# Predictions of a model fitted to DFT (not simulated directly)

formula	symmetry	system	theory	remark	result
Fe3Tc3Ge5	C2/m	(100) surface	an ML model of the study of adsorption in HSE06 (starting from r2SCAN's structures)	-	OH adsorption energy (HSE06) -0.3 eV
amorphous Ge20La60Se20	-	-	ML-r2SCAN+rVV10	a learned potential made the glass	dens. 6.1 g/cm^3
monoclinic Al2GeS4	C2/m	-	ML-r2SCAN	-	effective mass of electrons 0.4 m_0
calcium chloride (100) (Pnnm) on top of silicon carbide (110) (F-43m)	-	-	ML-r2SCAN+rVV10 with HSE06 band edges	-	VBO (CaCl2 − SiC) -2.3 eV
amorphous Si66Al34 oxynitride with 20% N	-	-	ML-r2SCAN+rVV10	a learned potential made the glass	energy of formation ΔE_f -2.6 eV atom⁻¹
In0.75Ga0.25As0.8125Sb0.1875/indium arsenide interface, (110) orientation, at the in-plane lattice constant of GaSb	-	-	ML-HSE06 with spin–orbit coupling	this method failed a lab check	VBO (In0.75Ga0.25As0.8125Sb0.1875 − InAs) 0.2 eV
a-PO1.09N0.27 on top of gallium nitride	-	-	ML-r2SCAN with hybrid band edges	a learned potential made the glass; this method failed a lab check	conduction-edge offset (barrier for electrons) 4.4 eV
cubic Mg16SeS15	I-43m	Mg and Se on each other's sites, charge: 0	ML-r2SCAN	-	energy required to interchange two atoms on nearby lattice sites 7.5 eV
monoclinic Ba2FeCo3As4 (barium iron cobalt arsenide)	Cm	-	ML-HSE06	-	estimated E_gap 0.0 eV
triclinic Na6Sc9VFe4O25	P1	-	ML-r2SCAN+U	without LO-TO splitting	highest phonon wavenumber at q = 0 (without LO–TO splitting) 724 cm^-1
lead(001) bonded to rutile-type tin dioxide (101)	-	-	ML-r2SCAN+rVV10 with HSE06 band edges	-	n-type Schottky barrier height -0.3 eV
Ag3Lu on top of a-ZrO2	-	-	ML-r2SCAN	a learned potential made the glass	ideal work of separation with unrelaxed surfaces 2.3 J/m2
cubic HgMg3O4 (mercury magnesium oxide)	P-43m	-	ML-r2SCAN	-	r2SCAN electronic dielectric constant 3.8
tetragonal FeAsS6	I-4	O_As center	ML-HSE06	further charges may be stable	ε(1-/0) − E_v 1.2 eV
tetragonal zinc bromide	I41/acd	-	ML-r2SCAN+rVV10	-	estimated E_gap 3.9 eV
rhombohedral LiBaInTe2 (lithium barium indium telluride)	R3m	-	ML-r2SCAN+rVV10	-	direction-averaged phonon thermal conductivity of the isotopically pure crystal at room temperature from the Boltzmann transport equation with r2SCAN 1.5 W/m-K
PtSi on 4H-SiC(0001)	-	-	ML-r2SCAN	-	specific interface energy γ_i 1.3 J/m2
AlxGa1−xSb (x = 0.75)/InxAl1−xP (x = 0.5625) interface, (001) orientation, at the in-plane lattice constant of InP	-	-	ML-HSE06 with spin–orbit coupling	this method failed a lab check	CBO (In0.5625Al0.4375P − Al0.75Ga0.25Sb) -0.2 eV
monoclinic NiIr(PO4)2	P21/m	-	ML-r2SCAN+U	-	m_h* 5 m_0
monoclinic RhSbP	P21/c	N_P center, Δμ at the growth limit of lowest defect ΔH_f	ML-r2SCAN with HSE06 band edges	further charges may be stable	formation energy ΔE_f with the Fermi level at the center of the bandgap 3.2 eV
orthorhombic Hg2CdSeS2	Cmc21	Li_Cd center	ML-r2SCAN+rVV10 with HSE06 band edges	further charges may be stable	ε(1-/0) − E_v 0.0 eV
monoclinic Mg-Zr-V-Fe compound Mg5Zr9V2Fe8	Cm	(010) surface plane	ML-r2SCAN	-	surface energy 1.7 J/m2
germanium/InxAl1−xP (x = 0.625) interface, (001) orientation, at the in-plane lattice constant of Al0.375Ga0.625As	-	-	ML-HSE06 with spin–orbit coupling	this method failed a lab check	CBO (In0.625Al0.375P − Ge) 0.3 eV
BaRhAs	P213	(100) surface	ML-r2SCAN	-	work function 2.8 eV